Rough figures, taken from calculations and perturbed at random.

Density functional theory with approximate hybrid DFT (HSE06) puts the binding energy (neutral pair from neutral constituents, isolated defects minus complex) for the complex formed by an Al substitutional on Si and a P substitutional on Si (Al_Si–P_Si) in 4H-silicon carbide at 3.59 eV.
For the complex formed by a Si substitutional on B and a N vacancy (Si_B–V_N) in hexagonal boron nitride (remark: Si_B–v_N(0) has rearranged away from the named sites), the binding energy (neutral pair from neutral constituents, isolated defects minus complex) expected from approximate hybrid DFT (HSE06) is 4.09 eV.
The predicted E_seg relative to the bulk for the aluminum dopant replacing germanium at site 3 of atomic plane 5 (coordinated by 1 Ge and 3 Si) at the interface between Si0.5Ge0.5 and amorphous Ti0.50(Si,Ge)0.50, sample 13, using approximate r2SCAN (VASP, relaxed, k points: 4), is about -0.2 eV.
Note that the approximate PBE0 (1+/1-) transition level above the valence band for Ge on Zr's site next to N on O's site in monoclinic ZrO2 (P21/c) is about 2.4 eV.
With the approximate hybrid DFT (HSE06) functional, the binding energy (neutral pair from neutral constituents, isolated defects minus complex) for the complex formed by a C substitutional on N and an O substitutional on N (C_N–O_N) in c-boron nitride works out to about 4.9 eV.
Question: For Co migration by the interstitial mechanism in C (Fd-3m, diamond-cubic, charge 0, unpaired electrons: 1), what is the three-dimensional migration energy in approximate hybrid DFT (HSE06)? Answer: about 0.2 eV.
Note on substitutional Sn on Ge or Si sites at the Ge/Si(111) interface (1.95 x 10^14 cm^-2): interface segregation energy E_seg with respect to bulk Ge with approximate hybrid DFT (HSE06) is about -0.08 eV.
Approximate r2SCAN+rVV10 with HSE06 band edges puts the p-type SBH for Pm-3m Ba3SnO(110) on Fd-3m MgSc2S4(110) (remark: this method failed a lab check: a barrier's change between two metals on one substrate) at 3.0 eV.
